Estimated by a model fitted to DFT

AgAlO2(10-10)/AgGaSe2(101) junction; estimated r2SCAN+rVV10; work of interfacial separation 0.79 J/m^2
Tl(0001) coating on tetragonal zirconia-type ZrO2(001); estimated r2SCAN+rVV10 (remark: this method failed a lab check: a work of adhesion's change between two substrates); work of separation (WoS) 0.47 J/m^2
PdCu3(100)/Pd3Sn(100) junction; estimated r2SCAN+rVV10; work of interfacial separation 3.67 J/m^2
P213 PdGa(110) on C2/m TiO(20-1); estimated r2SCAN+rVV10; work of interfacial separation 2.3 J/m^2
Sr(111) on NaTaO3(001) (orthorhombic perovskite structure); estimated r2SCAN+rVV10 (remark: this method failed a lab check: a work of adhesion's change between two substrates); work of separation (WoS) 1.12 J/m^2
TaAs2(20-1)/Ag(110) junction; estimated r2SCAN+rVV10; work of interfacial separation 1.71 J/m^2
NiSi(111)/MoSe2(0001) junction; estimated r2SCAN+rVV10 (remark: this method failed a lab check: work of separation); work of interfacial separation 1.09 J/m^2
Fm-3m Rh(111) on P-31m Ta2N(10-10); estimated r2SCAN+rVV10; work of interfacial separation 4.84 J/m^2